Predictions of a model fitted to DFT (not simulated directly):

Task: estimate the ML-hybrid DFT (HSE06) result for InAsSe3 in R-3.
Answer: predicted E_gap 1.23 eV

Task: estimate the ML model of a dielectric-dependent hybrid with spin–orbit coupling result for the NaNb0.5Ta0.5O3/KNb0.5Ta0.5O3 interface, strained to KNbO3 (001) (remark: this method failed a lab check).
Answer: conduction band offset E_c(KTa0.5Nb0.5O3) − E_c(NaTa0.5Nb0.5O3) -0.28 eV

Q: What does ML-DFT (r2SCAN) give for the (130) surface of Rh3Te2 in Ibam?
A: The specific surface energy is 0.75 J/m2.

Task: estimate the ML-DFT (r2SCAN) result for the (0001) surface of ZrMo7Si13N28 in R3.
Answer: specific surface energy 0.07 J/m2

Task: estimate the ML-DFT (r2SCAN) result for K4Si5O12 in I-4.
Answer: ΔE_f -2.80 eV per atom

Q: What does ML-DFT (r2SCAN) give for amorphous Zn0.78Zr0.11Ga0.11O1.16 (remark: a learned potential made the glass)?
A: The zero-frequency dielectric constant is 14.0.

Task: estimate the ML-hybrid DFT (HSE06) result for Pm on W's site in WSe2 in P63/mmc (remark: further charges may be stable; 4f levels left out).
Answer: (1−/0) level relative to the valence band maximum 0.34 eV

Task: estimate the ML-DFT (r2SCAN) result for the (11-1) surface of Al2TiO5 in C2/c.
Answer: IP 7.35 eV

Task: estimate the ML-DFT (r2SCAN) result for a MnMo gate electrode on a-HfO2 (remark: a learned potential made the glass; this method failed a lab check).
Answer: effective work function (EWF) 3.92 eV

Q: What does ML-DFT (r2SCAN) give for Y2Ni2Sn in Immm?
A: The resistivity ρ at 300 K is 36.7 μΩ-cm.

Task: estimate the ML-r2SCAN, quasi-harmonic to first order result for SrP4O10 in P-1.
Answer: direction-averaged linear expansion coefficient α_L(300 K) computed with the r2SCAN functional 11.9 ×10⁻⁶ K⁻¹

Q: What does an ML model of a dielectric-dependent hybrid with spin–orbit coupling give for the PbSnO3/Na0.5K0.5NbO3 interface, strained to YLuO3 (001) (remark: this method failed a lab check)?
A: The valence band offset E_v(PbSnO3) − E_v(K0.5Na0.5NbO3) is 0.30 eV.